ML-hybrid DFT (HSE06) predicts that CdAu2GaGe (#146) has a predicted band gap of 0.0 eV.
ML-r²SCAN+rVV10 with HSE06 band edges gives PbClF(001) deposited on BAs(110) a valence offset (film less substrate) of -2.9 eV.
ML-r²SCAN+rVV10 gives the (100) surface of LiCl (F-43m) an ionization energy of 7.7 eV.
ML-r²SCAN+rVV10 predicts that a-Si0.76La0.24O0.529N0.901 (remark: a learned potential made the glass) has a formation energy of -1.9 eV/atom.
ML-DFT (r2SCAN) gives Fr2NpPbF8 (#164) a mean electron effective mass of 27 m_e.
ML-r²SCAN+rVV10 predicts that a film of TiAl(101) on Ni2Si(101) (remark: this method failed a lab check) has a work of separation of 4.0 J/m².
ML-DFT (r2SCAN) predicts that Al2GeTe (#122) has a shear modulus of 33 GPa.
ML-HSE06 with spin–orbit coupling predicts that NaF (#221) has a hole mass of 2.5 m_e.
ML-r²SCAN+rVV10 predicts that SrCl2(111) on TiC(100), coincidence cell 2 (remark: this method failed a lab check) has a work of separation of 0.4 J/m².
ML-r²SCAN with HSE06's shift predicts that a-(ZnO)0.45(SnO2)0.408(In2O3)0.047(ZrO2)0.094 (remark: a learned potential made the glass; this method failed a lab check) has a predicted Tauc gap of 2.6 eV.
ML-r²SCANh gives Li3Ga3SiO8 (#82) an electronic permittivity of 2.8.
an ML model of a dielectric-dependent hybrid with spin–orbit coupling predicts that the β-Al1.25In0.25Ga0.5O3/β-Ga0.5Al1.5O3 heterojunction grown on β-Al0.5Ga1.5O3(001) (remark: this method failed a lab check) has an electron barrier from the first layer into the second of 0.6 eV.
an ML model of a dielectric-dependent hybrid with spin–orbit coupling gives the β-Al0.75In0.5Ga0.75O3/β-In0.5Al1.5O3 heterojunction grown on β-Ga2O3(−201) (remark: this method failed a lab check) an electron barrier from the first layer into the second of 0.8 eV.
ML-DFT (r2SCAN) predicts that Hf on ZnS(110) has an interface energy of -0.8 J/m².
ML-DFT (r2SCAN) predicts that ZrRuSi on Cd2SeTe(110) has an interface energy of 0.7 J/m².
ML-DFT (r2SCAN) gives amorphous Si41Sr34Y25 oxide (remark: a learned potential made the glass) a predicted gap with tail states of 4.3 eV.